Learned estimates of DFT results for real and hypothetical materials.

We ran ML-r2SCAN+U on Sr3NiO4 [R-3c] and found that its hole eff. mass is 4.1 m₀.
We ran ML-r2SCAN+rVV10 on Sb2S6O21 [No. 2] and found that its hole eff. mass is 10.1 m₀.
We ran ML-r²SCAN on RhHo3O6 [No. 148] and found that its hole eff. mass is 5.9 m₀.
We ran ML-r²SCAN on CaSe2O5 [No. 15] and found that its hole eff. mass is 3.18 m₀.
When Mn2CaO4 [No. 1] is calculated with ML-r2SCAN+U, the hole eff. mass is 5.0 m₀.
When Al2Mg3P4 [No. 111] is calculated with ML-r2SCAN, without spin-orbit coupling, averaged at 300 K, over all directions, the avg. mh* is 0.70 m₀.
We ran ML-r2SCAN+U on Ca3Mn(SO4)2(OH)6·3H2O [No. 194] and found that its hole eff. mass is 8.6 m₀.
When C11H12N4S2 [No. 156] is calculated with ML-r2SCAN+rVV10, the hole eff. mass is 7.6 m₀.
When Mn3VGa10O21 [Pmma] is calculated with ML-r2SCAN+U, the hole eff. mass is 9.9 m₀.
We ran ML-r2SCAN, without spin-orbit coupling, averaged at 300 K, over all directions on HgAg2GeS4 [No. 7] and found that its avg. mh* is 1.37 m₀.
When HfK2I2Cl4 [No. 12] is calculated with ML-r2SCAN+rVV10, the hole eff. mass is 1.58 m₀.
We ran ML-r²SCAN on Rb2LiScF6 [Fm-3m] and found that its hole eff. mass is 6.0 m₀.
When Li2UBr6 [Pmm2] is calculated with ML-r2SCAN+rVV10, the hole eff. mass is 10.7 m₀.
We ran ML-HSE06 with spin-orbit coupling where it matters, averaged at 300 K, over all directions on BeCd3O4 [No. 31] (carriers: holes) and found that its direction-averaged hole mass from HSE06 is 1.69 m₀.
We ran ML-r2SCAN+rVV10 on Rb2CeCu2Se4 [C2/m] and found that its hole eff. mass is 1.38 m₀.
We ran ML-r2SCAN+rVV10 on K2PuI4Cl2 [C2/m] and found that its hole eff. mass is 1.49 m₀.
When InMnCsCl6 [No. 149] is calculated with ML-r2SCAN+U+rVV10, the hole eff. mass is 16.7 m₀.
When FrRbAs2P [No. 69] is calculated with ML-r2SCAN+rVV10, the hole eff. mass is 0.58 m₀.
When BaTi2Ni3O10 [P21] is calculated with ML-r2SCAN+U, the hole eff. mass is 7.3 m₀.
We ran ML-r²SCAN on Ra3LaTa2Ge3F29 [P-1] and found that its hole eff. mass is 40 m₀.
When NbRb4SbF14 [No. 164] is calculated with ML-r²SCAN, the hole eff. mass is 24.2 m₀.
When Y3PmGe4O14 [No. 11] is calculated with ML-r2SCAN+rVV10, without spin-orbit coupling, averaged at 300 K, over all directions, the avg. mh* is 5.1 m₀.
We ran ML-r2SCAN+rVV10 on Th(SeO4)2·9H2O [P21/m] and found that its hole eff. mass is 18.3 m₀.
We ran ML-r2SCAN, averaged at 300 K, over all directions on MnMg4S5 [No. 12] and found that its avg. mh* is 1.87 m₀.